1. Nb, isolated Zn impurity: ML-r2SCAN heat of solution with respect to the pure elemental solute -0.06 eV
2. Mn7Sn8Ge (P6/mmm, No. 191): ML-r2SCAN average linear thermal expansion coefficient at 300 K 17.8 ppm/K
3. Cs5V2Nb3O10F10 (Pc, No. 7): ML-r2SCAN electronic dielectric constant 3.31
4. AlB2 (0001) [P6/mmm] covered by Sb (0001) [R-3m]: ML-r2SCAN+rVV10 (remark: this method failed a lab check) work per unit area to separate the interface into two free surfaces 0.81 J/m2